These calculated values have been blurred a little, so none is exact

## fluorite CeO2, one Sc atom in place of a host Ce atom immediately neighbouring a single O vacancy
approximate HSE06 results
energy lowering upon pairing, Sc_Ce(0) + v_O(+2) → Sc_Ce–v_O(+2): 0.87 eV

## wurtzite GaN, Zr_Ga–V_Ga pair in charge state -2
approximate r2SCAN results
migration barrier (in all three dimensions): 2.39 eV

## anatase TiO2, first-neighbour pair formed by a single Y atom replacing Ti and Y at a site normally held by Ti
approximate HSE06 results
-1/-2 level relative to the VBM: 1.1 eV

## ZnS, O interstitial, q = 0, zinc-blende
approximate r2SCAN results
migration barrier (in all three dimensions): 1.33 eV

## monoclinic HfO2, complex of silicon on the hafnium site and an oxygen atom at an interstitial site
approximate HSE06 results
binding energy for Si_Hf(0) + O_i(+2) → Si_Hf–O_i(+2): 0.79 eV

## diamond cubic Si [Fd-3m], C_Si-Te_Si pair
approximate HSE06 results
stabilization energy of the pair in C_Si(0) + Te_Si(+1) → C_Si–Te_Si(+1): 0.78 eV

## wurtzite AlN [P63mc], Ga_Al-Mg_Al complex
approximate HSE06 results
binding energy, neutral complex from neutral partners: 0.01 eV

## germanium, P on the Ge sublattice as a nearest neighbour of the F_i defect
approximate HSE06 results
neutral complex dissociation energy: 1.47 eV

## HfZrO4 [Pc], Al_Hf-Ta_Hf pair, an ordered alloy
approximate HSE06 results
0/-1 level relative to the VBM: 5.13 eV

## alpha-quartz SiO2 [P3221], Mg_Si-Zr_Si complex
approximate HSE06 results
binding energy (positive if they attract) (Mg_Si(-2) + Zr_Si(0) → Mg_Si–Zr_Si(-2)): -0.47 eV

## bixbyite In2O3, complex of one H atom in an interstitial position and a single Mo atom replacing In at nearest-neighbour separation
approximate HSE06 results
transition level below conduction band (+4/+3): 1.17 eV

## zinc-blende InP [F-43m], 1NN complex of the C-on-P substitution with the Zn_In substitutional defect
approximate HSE06 results
reaction energy gain for C_P(-1) + Zn_In(-1) → C_P–Zn_In(-2): -0.55 eV